Within ML-r2SCAN, orthorhombic Ba4Ga6O13 in Iba2 is found to have a r2SCAN high-frequency relative permittivity of 3.43. Within ML-HSE06 with spin–orbit coupling, In0.25Ga0.75As0.1875Sb0.8125/In0.125Al0.875As0.375Sb0.625 on InAs(001) (remark: this method failed a lab check) is found to have an E_v(In0.25Ga0.75As0.1875Sb0.8125) - E_v(In0.125Al0.875As0.375Sb0.625) of 0.51 eV.